Approximate values from a learned model for real and hypothetical materials (not first-principles results).

ML-r2SCAN+rVV10 run on bilayer Cd2N (remark: this method failed a lab check) finished: work of separation W_sep = 0.43 J/m2
ML-r2SCAN+rVV10 run on two-layer Ti5P2Se4 slab (remark: this method failed a lab check) finished: work of separation W_sep = 0.39 J/m2
ML-r2SCAN+rVV10 run on two-layer TaNiSe2 slab (remark: this method failed a lab check) finished: work of separation W_sep = 0.36 J/m2
ML-r2SCAN+rVV10 run on bilayer TaBr2I2 (remark: this method failed a lab check) finished: work of separation W_sep = 0.21 J/m2
ML-r2SCAN+rVV10 run on two-layer Ca2ClTe2 slab (remark: this method failed a lab check) finished: work of separation W_sep = 0.28 J/m2
ML-r2SCAN+rVV10 run on two-layer CrCu2S4 slab (remark: this method failed a lab check) finished: work of separation W_sep = 0.32 J/m2
ML-r2SCAN+rVV10 run on bilayer CrSbS4 (remark: this method failed a lab check) finished: work of separation W_sep = 0.27 J/m2
ML-r2SCAN+rVV10 run on two-layer LiOH slab (remark: this method failed a lab check) finished: work of separation W_sep = 0.31 J/m2